Estimated by a model fitted to DFT

At the ML-predicted r2SCAN+rVV10 level, Cmcm ZrSi2(010) on top of Pm-3m YMg(100) shows a work of separation of 3.78 J m-2.